These notes report only estimates from a machine-learned model of what the named methods would give, not calculations or measurements. Some random noise has been added.

[ML-HSE06 hybrid DFT] The defect-pair binding energy for one platinum atom adsorbed on the sheet as a nearest neighbour of the Se_S substitutional defect in molybdenum disulfide monolayer (remark: all defects neutral) is about 0.6 eV.
For a Pt–Pd defect pair (Pt(Hf)–Pd(i)) in HfSiO4 (hafnium silicate) (#141), ML-HSE06 hybrid DFT gives the binding energy of the complex (positive means attraction) for neutral pair from neutral constituents as 6.7 eV.
ML-HSE06 hybrid DFT puts the complex binding energy for neutral defects (positive if bound) for the Ba_Be–C_O complex in wurtzite BeO (P63mc) at about 1.74 eV.
What does ML-HSE06 hybrid DFT give for the binding energy E_b (energy cost of separating the pair) for neutral defects of Br substituting for O complexed with P substituting for O (Br_{O}–P_{O}) in rutile GeO2? 2.2 eV.
Going by ML-HSE06 hybrid DFT, the binding energy (energy released when two neutral defects form a neutral pair) for an added sulfur atom on top of the layer adjacent to the V_Te defect in molybdenum ditelluride monolayer should be 4.2 eV.
Q: What is the ML-HSE06 hybrid DFT association energy (energy cost of separating the pair) for neutral pair from neutral constituents for P incorporated on the S sublattice paired with a vacant Mo site in 2H-molybdenum disulfide? A: 1.5 eV.
In ML-HSE06 hybrid DFT, the pair binding energy (neutral defects, positive if bound) associated with an interstitial molybdenum atom next to a carbon atom occupying an oxygen lattice site in baddeleyite (ZrO₂) is 5.5 eV.
For a zirconium–indium defect pair (Zr<sub>i</sub>–In<sub>Hf</sub>) in monoclinic HZO (HfZrO<sub>4</sub>) (No. 7, an ordered alloy), the association energy (energy cost of separating the pair) for neutral pair from neutral constituents expected from ML-HSE06 hybrid DFT is about 4.8 eV.
For a system consisting of the Pt interstitial paired with the Pd interstitial in 2H-WSe2 (P6_3/mmc), the ML-HSE06 hybrid DFT pairing energy (positive means attraction) for neutral pair from neutral constituents is about 1.1 eV.
Our ML-HSE06 hybrid DFT estimate of the pair binding energy for neutral defects (positive = bound) for an Au interstitial complexed with an O vacancy defect in cassiterite (tin(IV) oxide) is 4.12 eV.
When chlorine at an interstitial site adjacent to sodium at an interstitial site in cassiterite (tin dioxide) is treated with ML-HSE06 hybrid DFT, the binding energy (neutral pair from neutral constituents, > 0 is attractive) is 1.9 eV.
Going by ML-HSE06 hybrid DFT, the binding energy (neutral defects, positive means attraction) for a lithium–sulfur defect pair (Li_Mg–S_O) in MgO (Fm3̄m, cubic) should be 0.78 eV.
The short answer is that the ML-HSE06 hybrid DFT binding energy (positive if they attract) (between neutral defects) for N on O's site next to interstitial S in rutile GeO2 (P42/mnm) is 2.0 eV.
For reference, the ML-HSE06 hybrid DFT binding energy (positive if they attract) (between neutral defects) for a pair made of arsenic substituting for oxygen and selenium substituting for oxygen in anatase TiO₂ is 1.25 eV.
